- orthorhombic Co1 Fe1 Mg2 O5 in Ima2: ML-r²SCAN rigidity modulus 71 GPa